Values estimated by a neural network for known or invented materials (not calculations).

ML-hybrid DFT (HSE06) predicts that ScAs3Se6 (space group Pmn21) has an estimated bandgap of 1.29 eV.
ML-DFT (r2SCAN) gives KNdPdO3 (space group C2/m) (remark: 4f levels left out) an estimated bandgap of 0.80 eV.
ML-r2SCAN+rVV10 predicts that NbSI3(010) surface (space group P2/c) has a specific surface energy of 0.14 J m-2.
ML-DFT (r2SCAN) gives SmCuGa3 (space group I4mm) a shear elastic modulus of 51 GPa.
ML-r2SCAN+rVV10 with HSE06 band edges gives the point defect V(Ga) in In3Ga3Ag4Se3S5 (space group P21) (in the growth that favours it most) (remark: further charges may be stable) an E_form (EF at midgap) of 1.48 eV.
ML-r2SCAN+rVV10 predicts that Fm-3m Cu(111) on P-3m1 Ba3MgNb2O9(01-11) (remark: this method failed a lab check) has a W_sep of 1.11 J m-2.
ML-r2SCAN+rVV10 predicts that glassy gallium-bismuth-selenium (58 at.% Ga, 22 at.% Bi and 20 at.% Se) (remark: a learned potential made the glass) has a formation energy relative to the pure elements of -0.10 eV per atom.
ML-G0W0 with spin-orbit coupling predicts that La3CuHgBi9Te20 (space group I-42d) has an estimated bandgap of 0.34 eV.